## Li2Ga2O3S [C2]
ML-r²SCAN+rVV10 results
E_f: -1.96 eV atom⁻¹

## Zr6WTe2 [P-62m]
ML-r2SCAN results
rigidity modulus: 50 GPa